Surrogate-model predictions

wurtzite GaN (P63mc), complex of an Y_Ga substitution and a hydrogen interstitial by estimated HSE06 => binding energy of the +1 complex 0.54 eV
rock-salt MgO, Te at a site normally held by O and F at a site normally held by O on neighbouring sites by ML-predicted HSE06 => binding energy of the +1 complex 0.32 eV
InGaZnO4 (P2/m), Hf_Ga substitutional defect in the first coordination shell of the Be_In substitutional defect, an ordered alloy by ML-estimated HSE06 => stabilization energy of the pair in Be_In(0) + Hf_Ga(+1) → Be_In–Hf_Ga(+1) 0.27 eV
monoclinic HfO2, C substituting for Hf paired with interstitial Ni by surrogate HSE06 => complex binding energy with E_F at the conduction band's bottom 2.39 eV
alpha-Al2O3 (R-3c), first-neighbour pair formed by W substituting for Al and the Cl_i defect by surrogate HSE06 => pair binding energy (W_Al(0) + Cl_i(-1) → W_Al–Cl_i(-1)) 1.22 eV
bixbyite In2O3 (Ia-3), substitutional Si on the O site adjacent to the Li interstitial by ML-estimated HSE06 => reaction energy gain for Si_O(-1) + Li_i(+1) → Si_O–Li_i(0) 0.58 eV
alpha-quartz SiO2 (P3221), Sb substituting for Si directly beside one Re atom in place of a host Si atom by ML-HSE06 => fixed-charge binding energy for Re_Si(-1) + Sb_Si(-1) → Re_Si–Sb_Si(-2) 0.37 eV
diamond, Re substituting for C and N at a site normally held by C side by side by ML-estimated HSE06 => binding energy (positive if they attract) (N_C(-1) + Re_C(0) → N_C–Re_C(-1)) 3.4 eV
SiGe, ordered as zinc blende (the real alloy is random), P_Ge-Fe_i complex by ML-estimated HSE06 => binding energy, neutral complex from neutral partners 0.08 eV
tetragonal SrTiO3, complex of Al replacing a Ti atom and an extra, interstitial Be atom by estimated HSE06 => binding energy for E_F pinned at mid-gap 0.22 eV
HfSiO4 (I41/amd), complex of an In atom occupying a Si site and a Te atom occupying an O site by estimated HSE06 => binding energy (positive if they attract) (In_Si(-1) + Te_O(-2) → In_Si–Te_O(-3)) 0.26 eV
3C-GaP, S atom occupying a P site next to Y in place of one Ga atom by estimated HSE06 => binding energy (positive if they attract) (between neutral defects) 0.24 eV
monoclinic ZrO2 (P21/c), complex of F substituting for O and one In atom in place of a host Zr atom at nearest-neighbour separation by ML-estimated HSE06 => complex binding energy with E_F at mid-gap 0.48 eV
Si2N2O (Cmc21), complex of a single As atom replacing Si and substitutional In on the Si site at nearest-neighbour separation by estimated HSE06 => binding energy (positive if they attract) (As_Si(+1) + In_Si(-1) → As_Si–In_Si(0)) 0.94 eV
4H-SiC, Cl_i defect and one S atom in place of a host C atom on neighbouring sites by ML-estimated HSE06 => energy lowering upon pairing, S_C(+2) + Cl_i(-1) → S_C–Cl_i(+1) 1.12 eV
bulk 2H-WS2, Ag_W-N_S pair by estimated HSE06 => Fermi-level-dependent binding energy at the valence band's top 0.41 eV
silicon, Sb replacing a Si atom beside Cr substituting for Si by ML-estimated HSE06 => binding energy in the neutral charge state 0.37 eV
rhombohedral LaAlO3, Y on the La sublattice as a nearest neighbour of one Y atom in place of a host La atom by estimated HSE06 => pair binding energy for a Fermi level at mid-gap -0.01 eV
β-Ga2O3 (C2/m), Na at an interstitial site as a nearest neighbour of one Fe atom in place of a host Ga atom by ML-HSE06 => charge-neutral pair binding energy 1.06 eV
bulk hexagonal BN, Mn at an interstitial site paired with Ca on the B sublattice at nearest-neighbour distance by ML-predicted HSE06 => binding energy (positive if they attract) (Ca_B(-1) + Mn_i(+1) → Ca_B–Mn_i(0)) 2.27 eV
β-Si3N4, single Hf atom replacing Si adjacent to a single N vacancy by ML-estimated HSE06 => energy lowering upon pairing, Hf_Si(0) + v_N(+1) → Hf_Si–v_N(+1) 1.27 eV
cubic AlAs, complex of a single Sn atom replacing Al and Te on the As sublattice at nearest-neighbour separation by ML-HSE06 => neutral binding energy 0.05 eV
germanium, O on Ge's site next to S on Ge's site by ML-HSE06 => pair binding energy for a Fermi level at mid-gap 2.23 eV
alpha-quartz GeO2, substitutional Cl on the O site with a single C interstitial as its nearest neighbour by ML-estimated HSE06 => neutral complex dissociation energy 1.45 eV
zincite (ZnO), interstitial N and one Si atom in place of a host Zn atom side by side by surrogate HSE06 => binding energy evaluated at mid-gap 1.24 eV
HfZrO4 (Pc), B substituting for Hf in the first coordination shell of N occupying one O site, an ordered alloy by surrogate HSE06 => binding energy (positive if they attract) (B_Hf(-1) + N_O(+2) → B_Hf–N_O(+1)) 2.21 eV
ZrSiO4 (I41/amd), nearest-neighbor pair of a V_O vacancy and strontium in place of one silicon atom by estimated HSE06 => binding energy (Fermi level at mid-gap) 4.18 eV
Cu2O (Pn-3m), W at a site normally held by Cu adjacent to the Ag_Cu substitutional defect by estimated HSE06 => E_B (neutral) 0.11 eV